{"compound": "Ba2HfZrN4", "space_group": "I-4", "system": "interstitial H, in the growth that favours it most", "method": "ML-r2SCAN with HSE06 band edges", "remark": "further charges may be stable", "defect formation energy at mid-gap [eV]": 0.52}